Learned estimates of DFT results for known or invented materials (not simulated directly):

| crystal | symmetry | theory | hole–LO-phonon Fröhlich coupling αh |
|---|---|---|---|
| NaSnP | P3m1 | ML-r²SCAN+rVV10 and r²SCAN | 0.69 |
| RbCa(CO3)Cl | P-62m | ML-r2SCAN | 10.8 |
| Ag4Bi4S7O | R-3 | ML-r2SCAN | 1.57 |
| ordered CuGa0.5Al0.5SeTe | C2 | ML-r2SCAN | 0.276 |
| Ca15TaZn6CoN16 | P-1 | ML-r2SCAN | 2.68 |
| ordered SrSi0.25Ge0.75S2O | P-1 | ML-r2SCAN | 4.9 |
| vanadium oxytrifluoride | Cmcm | ML-r²SCAN+rVV10 and r²SCAN | 6.8 |
| K9Cu3Te4Se2 | P-1 | ML-r²SCAN+rVV10 and r²SCAN | 7.0 |
| yttrium(III) telluride | Fddd | ML-r²SCAN+rVV10 and r²SCAN | 0.95 |
| Al4C2SeS | I-4 | ML-r2SCAN | 0.86 |
| HfOF2 | Pca21 | ML-r²SCAN+rVV10 and r²SCAN | 6.7 |
| AlHfVO6 | P21/c | ML-r²SCAN+rVV10 and r²SCAN | 3.8 |
| Ba3PtAl10O20 | P-3m1 | ML-r2SCAN | 6.9 |
| YAg5F8 | I-4m2 | ML-r2SCAN | 11.4 |
| Bi2TlF12 | P-1 | ML-r²SCAN+rVV10 and r²SCAN | 12.6 |
| Ag2CdSnSe2S2 | C2 | ML-r2SCAN | 0.68 |
| ordered Sb2CSe0.5S0.5 | I-4 | ML-r2SCAN | 0.43 |
| Ca3SnF2 | Cmcm | ML-r2SCAN | 1.95 |
| K2RbCo3O6 | Pna21 | ML-r²SCAN+U | 7.0 |
| NiGeSe3 | C2/m | ML-r²SCAN+rVV10 and r²SCAN | 0.222 |
| Hf4Th3As2C4N4 | P-1 | ML-r2SCAN | 0.87 |
| BaCaMgAsP | Cmc21 | ML-r²SCAN+rVV10 and r²SCAN | 1.12 |
| AgPtGaO4 | Imma | ML-r2SCAN | 1.84 |
| La3AuGeS7 | C2/m | ML-r2SCAN | 2.04 |